Q: What does ML-r2SCAN+rVV10 with HSE06 band edges give for 1L WSSe (Se side down) contacted by AuAl₂ (111) (remark: this method failed a lab check)?
A: The Schottky barrier to the conduction band is 0.86 eV.

Q: What does ML-r2SCAN+rVV10 with HSE06 band edges give for monolayer BiOBr on NiSi2(111) (remark: this method failed a lab check)?
A: The Schottky barrier to the conduction band is -0.22 eV.

Task: estimate the ML-r2SCAN+rVV10 with HSE06 band edges result for monolayer SnS on Al(110) (remark: this method failed a lab check).
Answer: Schottky barrier to the conduction band 0.75 eV

Task: estimate the ML-r2SCAN+rVV10 with HSE06 band edges result for 1L Sb₂Te₃ contacted by Ni (111) (remark: this method failed a lab check).
Answer: Schottky barrier to the conduction band -0.26 eV

Q: What does ML-r2SCAN+rVV10 with HSE06 band edges give for 1L phosphorene contacted by Ni (100) (remark: this method failed a lab check)?
A: The Schottky barrier to the conduction band is 0.52 eV.

Q: What does ML-r2SCAN+rVV10 with HSE06 band edges give for 1L PdSe₂ contacted by PdBi₂ (remark: this method failed a lab check)?
A: The Schottky barrier to the conduction band is 0.62 eV.

Task: estimate the ML-r2SCAN+rVV10 with HSE06 band edges result for 1L MoS₂ contacted by Ta₂Se (remark: this method failed a lab check).
Answer: Schottky barrier to the conduction band 0.15 eV

Task: estimate the ML-r2SCAN+rVV10 with HSE06 band edges result for 1L GaTe contacted by Ni (111) (remark: this method failed a lab check).
Answer: Schottky barrier to the conduction band 0.70 eV

Q: What does ML-r2SCAN+rVV10 with HSE06 band edges give for 1L α-In₂Se₃ (octahedral In down) contacted by Ru (101̄0) (remark: this method failed a lab check)?
A: The Schottky barrier to the conduction band is -0.04 eV.

Q: What does ML-r2SCAN+rVV10 with HSE06 band edges give for 1L MoS₂ contacted by WSi₂ (110) (remark: this method failed a lab check)?
A: The Schottky barrier to the conduction band is 0.50 eV.

Task: estimate the ML-r2SCAN+rVV10 with HSE06 band edges result for 1L h-BN contacted by Sn (101) (remark: this method failed a lab check).
Answer: Schottky barrier to the conduction band 2.82 eV

Task: estimate the ML-r2SCAN+rVV10 with HSE06 band edges result for monolayer phosphorene on Os(0001) (remark: this method failed a lab check).
Answer: Schottky barrier to the conduction band 0.45 eV

Q: What does ML-r2SCAN+rVV10 with HSE06 band edges give for monolayer InSe on Ni(111) (remark: this method failed a lab check)?
A: The Schottky barrier to the conduction band is 0.35 eV.

Q: What does ML-r2SCAN+rVV10 with HSE06 band edges give for monolayer WSSe (Se side down) on In(001) (remark: this method failed a lab check)?
A: The Schottky barrier to the conduction band is 0.84 eV.

Task: estimate the ML-r2SCAN+rVV10 with HSE06 band edges result for 1L GeS contacted by Re (101̄0) (remark: this method failed a lab check).
Answer: Schottky barrier to the conduction band 0.81 eV

Q: What does ML-r2SCAN+rVV10 with HSE06 band edges give for 1L PbI₂ contacted by Ru (101̄1) (remark: this method failed a lab check)?
A: The Schottky barrier to the conduction band is 0.38 eV.